| crystal | symmetry | theory | estimated bandgap energy [eV] |
|---|---|---|---|
| orthorhombic Pd₁₃Tl₆Zr₆Hf₃ | Immm | ML-r²SCAN | 0.00 |
| cubic Pd₄V₂Se₃S₉ | Pm-3n | ML-r²SCAN+rVV10 | 0.00 |